Machine-learning estimates (not first-principles results)

Compound & Symmetry & Case & Method & Remark & Result \\
\hline
amorphous Cu96Sr4 oxide & - & - & ML-r²SCAN & a learned potential made the glass & static dielectric constant 13.4 \\
Pt$_{3}$Sn(111)/YAlO$_{3}$(100) (orthorhombic perovskite structure) interface & - & - & ML-r2SCAN+rVV10 & this method failed a lab check & work of separation 1.26 J/m² \\
Ca6Nd9Ga3B2Pt8Rh12 & Cmm2 & - & ML-r²SCAN & - & formation energy -0.91 eV per atom \\
(0001)-oriented Na$_{3}$Bi$_{3}$PaSe$_{8}$ surface & R$\bar{3}$m, No. 166 & - & ML-r2SCAN+rVV10 & - & ionization energy 2.82 eV \\
Ba2PdH2S10O34 & P-1 & - & ML-r²SCAN & - & bulk modulus 18.6 GPa \\
interface between Ir$_{3}$Cd and a-HfO$_{2}$ & - & - & ML-r²SCAN & a learned potential made the glass & unrelaxed work of separation 1.32 J/m² \\
Ni$_{2}$WO$_{6}$ & P$\bar{1}$, No. 2 & - & ML-r2SCAN+U & - & predicted band gap 0.65 eV \\
Si$_{1-x}$Ge$_{x}$ (x = 0.65625)/Si$_{1-x}$Ge$_{x}$ (x = 0.5) heterojunction, pseudomorphic on Si$_{0.25}$Ge$_{0.75}$(001) & - & - & ML-HSE06 + spin-orbit coupling & this method failed a lab check & hole barrier from the first layer into the second 0.09 eV \\
I4/mcm Co$_{2}$B(110)/Pnma BaCu$_{2}$Se$_{2}$(100) & - & - & ML-r2SCAN+rVV10 with HSE06 band edges & this method failed a lab check & electron barrier 0.97 eV \\
a-Mg$_{0.9}$P$_{0.1}$O$_{1.15}$/InGaP$_{2}$ heterojunction & - & - & ML-r2SCAN with hybrid band edges & a learned potential made the glass; this method failed a lab check & electron barrier 1.85 eV \\
Al$_{2}$HfO$_{5}$ & Pnma, No. 62 & - & ML-r²SCAN & - & electronic permittivity by r2SCAN 3.70 \\
Al$_{2}$Ge$_{6}$Te$_{4}$Se$_{5}$ & P$\bar{1}$, No. 2 & - & ML-r2SCAN and r2SCAN+rVV10 & - & electronic permittivity 12.5 \\
Sc$_{12}$MnMo$_{3}$O$_{24}$ & Pccm, No. 49 & - & ML-r2SCAN+U & - & formation energy -3.41 eV per atom \\
BaCaZnAs$_{2}$ & C2/c, No. 15 & - & ML-r2SCAN+rVV10 & without LO-TO splitting & highest zone-center phonon 244 cm⁻¹ \\
(100)-oriented β-NaHSO$_{4}$ surface & - & from the bulk band edges & ML-r2SCAN+rVV10 & - & ionization energy 7.57 eV \\
amorphous SiTaAlO$_{x}$N$_{y}$ (Si:Ta:Al = 71:19:10, O:N = 89:11) & - & - & ML-r²SCAN & a learned potential made the glass & formation energy -2.67 eV/atom \\